Estimates, from a fitted model

For each compound: ML-estimated band-gap energy [electron volts]; ML-estimated polycrystalline bulk modulus [GPa]
CsNb3O12Se2 | 3.48, 56
NaSmSe2 | 2.85, 39.1
Cr1.97Cu0.03O3 | 2.95, 226
Pt0.8Pd0.2Se2 | 0.80, 53
LiSc0.92Fe0.08O2 [P21/c] | 3.86, 128
HgLi3Nd15Se25 | 1.91, 65
BrCuO2Sb | 1.76, 38.3
Er0.95La0.05VO4 | 3.70, 135